{"compound": "Hf3CdN", "space_group": "#74", "method": "ML-DFT (r2SCAN)", "bulk elastic modulus [GPa]": 151}
{"compound": "stack with a mixed oxide of cerium (50%) and tellurium (50%) between amorphous SiO2 and amorphous HfO2", "method": "ML-DFT (r2SCAN)", "remark": "a learned potential made the glass; this method failed a lab check; the HfO2 is largely crystalline", "ΔV_T [V]": -0.630}
{"compound": "Pd (001)/Ta2O5 (110) stack", "method": "ML-r²SCAN+rVV10", "remark": "this method failed a lab check", "work of separation [J m-2]": 1.25}
{"compound": "K (110)/NaTaO3 (010) stack", "method": "ML-r²SCAN+rVV10 with HSE06 band edges", "electron barrier height [eV]": -0.12}
{"compound": "CdInAsTe", "space_group": "R3m", "method": "ML-GW (G0W0@HSE06)", "predicted band gap E_g [eV]": 0.77}
{"compound": "HfZr3Fe4", "space_group": "P4/mmm", "method": "ML-DFT (r2SCAN)", "plasma frequency [eV]": 3.75}
{"compound": "monolayer MoSSe (Se side down)/RhTe2 interface", "method": "ML-r²SCAN+rVV10 with HSE06 band edges", "remark": "this method failed a lab check", "electron barrier height [eV]": 1.19}
{"compound": "Cs2S3 (110) with a Ni3Sn4 (20-1) overlayer", "method": "ML-r²SCAN+rVV10 with HSE06 band edges", "remark": "this method failed a lab check", "electron barrier height [eV]": 1.47}
{"compound": "Nb4N5/AlAs (001) metal-semiconductor junction", "method": "ML-r²SCAN with HSE06 band edges", "remark": "this method failed a lab check", "electron barrier height [eV]": 1.04}
{"compound": "a-Ge17Sb34Te15Se34 (at.%)", "method": "an ML model of a learned potential", "density (d) [g/cc]": 5.32}
{"compound": "Pm6Y3CdIn6Pd8", "space_group": "Immm", "method": "ML-DFT (r2SCAN)", "bulk elastic modulus [GPa]": 82}
{"compound": "La6BiAs2P3", "space_group": "#216", "method": "ML-r²SCAN+rVV10", "modulus of rigidity (G) [GPa]": 36.8}
{"compound": "Fm-3m Xe(110) on F-43m BN(110)", "method": "ML-r²SCAN+rVV10", "remark": "this method failed a lab check", "work of separation [J m-2]": 0.18}
{"compound": "NaAlF4", "space_group": "#140", "method": "ML-DFT (r2SCAN)", "electron band mass [m_0]": 0.57}
{"compound": "CaTi4N6", "space_group": "#12", "system": "(010) slab, from the bulk band edges", "method": "ML-hybrid DFT (HSE06)", "ionization potential [eV]": 4.70}
{"compound": "BiAsO4", "space_group": "#11", "system": "V_O", "method": "ML-hybrid DFT (HSE06)", "remark": "further charges may be stable", "charge-state transition level (+/0) referenced to the VBM [eV]": 1.43}